Machine-learning estimates for materials that may not exist

the Al0.0625Ga0.9375As0.4375Sb0.5625/AlAs0.3125P0.375Sb0.3125 heterojunction (substrate: In0.875Al0.125As(001)) was studied in ML-HSE06 + spin-orbit coupling (remark: this method failed a lab check), where its CBO (second layer − the first layer) equals 0.12 eV. In0.8125Ga0.1875As/In0.25Al0.75As0.1875Sb0.8125 on AlP(001) was studied in ML-HSE06 + spin-orbit coupling (remark: this method failed a lab check), where its CBO (second layer − the first layer) equals 0.28 eV. Within ML-HSE06 + spin-orbit coupling, InAs/In0.625Ga0.375As0.125P0.875 on InAs(110) (remark: this method failed a lab check) is found to have a CBO (second layer − the first layer) of 0.19 eV. Within ML-HSE06 + spin-orbit coupling, the GaAsP (P fraction 0.5625)/AlAs heterojunction (substrate: GaAs(110)) (remark: this method failed a lab check) is found to have a CBO (second layer − the first layer) of -0.10 eV. Within ML-HSE06 + spin-orbit coupling, the InGaAs (In fraction 0.125)/InGaP (In fraction 0.5) heterojunction (substrate: GaAs(001)) (remark: this method failed a lab check) is found to have a CBO (second layer − the first layer) of 0.32 eV. Within ML-HSE06 + spin-orbit coupling, the GaSb/InGaP (In fraction 0.3125) heterojunction (substrate: InP(001)) (remark: this method failed a lab check) is found to have a CBO (second layer − the first layer) of -0.34 eV. Within ML-HSE06 + spin-orbit coupling, the Mg0.1875Cd0.125Zn0.6875O/MgZnO (Mg fraction 0.375) heterojunction (substrate: Mg0.375Zn0.625O(0001)) (remark: this method failed a lab check) is found to have a CBO (second layer − the first layer) of 0.60 eV. Within ML-HSE06 + spin-orbit coupling, In0.1875Al0.6875Ga0.125N/In0.1875Al0.8125N on GaN(0001) (remark: this method failed a lab check) is found to have a CBO (second layer − the first layer) of 0.10 eV.